Surrogate-model predictions

Compound & Theory & Remark & W$_{sep}$ [J/m^2] \\
\hline
Pnma Ir2Si(100) on Fm-3m HoS(100) & ML-r²SCAN+rVV10 & - & 2.95 \\
tetragonal W$_5$Si$_3$(100)/tetragonal Nb$_4$N$_5$(001) interface & ML-r²SCAN+rVV10 & - & 2.31 \\
Pm-3m AuZn(111) on R-3m CaCN2(01-12) & ML-r²SCAN+rVV10 & this method failed a lab check: work of separation & 0.89 \\
hexagonal Hf(0001)/L12 VIr$_3$(100) interface & ML-r²SCAN+rVV10 & - & 6.4 \\
NiAs-type RhTe(10-10)/tetragonal LaCuOSe(100) interface & ML-r²SCAN+rVV10 & this method failed a lab check: work of separation & 0.6 \\
orthorhombic SrRuO$_3$(010)/monoclinic ZrSe$_3$(001) interface & ML-r²SCAN+rVV10 & this method failed a lab check: work of separation & 0.81 \\
P63/mcm Hf5Si3(0001) on F-43m CuBr(111)A & ML-r²SCAN+rVV10 & this method failed a lab check: work of separation & 2.66 \\
C2/m CuAl(11-2) on Pnma GeS(100) & ML-r²SCAN+rVV10 & this method failed a lab check: work of separation & 0.97 \\